Estimated by a model fitted to DFT

β-Ga2O3, Si on the Ga sublattice with an extra Co atom between lattice sites as its nearest neighbour by ML-predicted HSE06 (remark: shallow levels aren't counted) => (+3/+2) level measured from the valence band maximum 2.15 eV
cubic In2O3, Ga at a site normally held by In adjacent to the La_In substitutional defect by ML-HSE06 => charge-neutral pair binding energy 0.16 eV
monoclinic HfO2 in P21/c, nearest-neighbour pair of an extra F atom between lattice sites and a single C interstitial by estimated HSE06 => energy gain upon C_i(+4) + F_i(-1) → C_i–F_i(+3) 1.56 eV
diamond cubic Si in Fd-3m, nearest-neighbour configuration of an extra C atom between lattice sites and interstitial Fe by estimated HSE06 => binding energy of the neutral pair 1.5 eV
zinc-blende InP in F-43m, complex of interstitial Cu and an extra, interstitial H atom by surrogate HSE06 (remark: shallow levels aren't counted) => ε(+2/0) above the valence band maximum 0.8 eV
CdTe in F-43m, C migration by the interstitial mechanism, zinc-blende, charge +4 by ML-estimated r2SCAN => migration barrier 1.18 eV
GaSb in F-43m, W_Ga–V_Ga pair with charge -2, zinc-blende by ML-predicted r2SCAN => rate-limiting migration barrier 2.02 eV
HfZrO4 in Pc, nearest-neighbor pair of Ta on the Hf site and I on the O site, an ordered alloy by ML-estimated HSE06 => energy gain upon I_O(+5) + Ta_Hf(+1) → I_O–Ta_Hf(+6) -0.35 eV
4H-SiC, N_Si-Sb_Si pair by estimated HSE06 => stabilization energy of the pair in N_Si(0) + Sb_Si(+1) → N_Si–Sb_Si(+1) 0.35 eV
rhombohedral LaAlO3, C on La's site next to interstitial K by estimated HSE06 (remark: shallow levels aren't counted) => (+4/+3) level measured from the valence band maximum 0.11 eV
hafnon (HfSiO4), substitutional Re on the Hf site and Re occupying one Hf site side by side by ML-estimated HSE06 => binding energy of the complex formed via Re_Hf(-1) + Re_Hf(0) → Re_Hf–Re_Hf(-1) 0.89 eV
ZrO2, Mo(i) with charge +6, monoclinic by ML-HSE06 => activation energy for migration 2.18 eV